ML estimates (not first-principles results):

| Crystal | Space group | Method | Remark | top zone-centre optical mode [1/cm] |
|---|---|---|---|---|
| KYHP3O10 | P-1 | ML-r²SCAN | without LO-TO splitting | 2659 |
| Ca3Fe2O5F2 | I4/mmm | ML-r²SCAN+U | without LO-TO splitting | 767 |
| CaSiP2 | I-42d | ML-r²SCAN | without LO-TO splitting | 500 |
| BeSiAsP | Cc | ML-r²SCAN | without LO-TO splitting | 587 |
| ZnBeIn4S8 | F-43m | ML-r²SCAN | without LO-TO splitting | 450 |
| Tl2Cu2TcGe2Se10 | P-4 | ML-r²SCAN+rVV10 | without LO-TO splitting | 312 |
| AlIrF6 | P-1 | ML-r²SCAN+U | without LO-TO splitting | 681 |
| Ca3ScSbRh2O10 | Fd-3m | ML-r²SCANh | without LO-TO splitting | 734 |